# Values estimated by a neural network for possibly hypothetical materials

At the ML-r²SCAN level, a dilute Ni impurity in beta-titanium shows an enthalpy of dissolution of the solute from its elemental form of -0.16 eV. According to ML-r²SCAN, a dilute W impurity in aluminum in P6_3/mmc has an enthalpy of dissolution of the solute from its elemental form of 0.09 eV. At the ML-r²SCAN level, a dilute Ti solute in Ru in P63/mmc shows an enthalpy of dissolution of the solute from its elemental form of -1.09 eV.